Values estimated by a neural network for known or invented materials.

When Ta₂Be₃As (space group R3̄m, #166) is calculated with ML-r²SCAN+rVV10, the elastic modulus (E) is 344 GPa.
We ran ML-r²SCAN+rVV10 shifted to the HSE06 gap on PbLa₂Br₈ (space group C2/m, #12) and found that its refractive index for 589 nm light polarised parallel to the c-axis is 2.2.
When YBi₃Ti₃ (space group Pbca, #61) is calculated with ML-DFT-r2SCAN, the cohesive energy of the solid is 4.0 eV per atom.
We ran ML-r²SCAN+rVV10 on Ca₂Se₃ (space group Pnma, #62) (temp. 300 K) and found that its thermal diffusivity α (lattice only) is 1.1 mm²/s.
When Ba₃Sn₃N₄ (space group P1, #1) is calculated with ML-DFT-r2SCAN, the lowest volume plasmon energy E_p is 10 eV.
We ran ML-r²SCAN+rVV10 on LaScO₃ (001) (orthorhombic perovskite type) covered by Y (0001) (remark: this method failed a lab check) and found that its metal–substrate work of adhesion W_a (not exceeding 2σ_metal) is 1.9 J m⁻².
When Y₂C (space group P4₂/mnm, #136) is calculated with ML-DFT-r2SCAN, the minimum unscreened plasma energy over polarizations is 1.7 eV.
We ran ML-DFT-r2SCAN on Sc₂Zr₃TaN₆ (space group C2/m, #12) and found that its daylight transmittance of a 10 nm film is 67 %.